Surrogate-model predictions

HfO2 (Pca21), La on Hf's site next to interstitial O by ML-HSE06 hybrid DFT => E$_{b}$ for Fermi level in the middle of the gap (positive means attraction) 0.37 eV
zinc-blende SiGe (F-43m, No. 216), N$_\text{Si}$–H$_\text{i}$ complex, ordered alloy structure by ML-HSE06 hybrid DFT => E$_{b}$ for (N$_\text{Si}$–H$_\text{i}$)$^{0}$ formed from N$_\text{Si}^{+1}$ + H$_\text{i}^{-1}$ (positive means attraction) 1.86 eV
3C-SiC, V$_\text{C}$–Cu$_\text{i}$ complex by surrogate HSE06 hybrid DFT => E$_{b}$ for (V$_\text{C}$–Cu$_\text{i}$)$^{+2}$ formed from V$_\text{C}^{+1}$ + Cu$_\text{i}^{+1}$ (positive means attraction) 1.18 eV
cubic BAs, Se$_\text{As}$–K$_\text{i}$ complex by estimated HSE06 hybrid DFT => E$_{b}$ for (Se$_\text{As}$–K$_\text{i}$)$^{+2}$ formed from Se$_\text{As}^{+1}$ + K$_\text{i}^{+1}$ (positive means attraction) -0.48 eV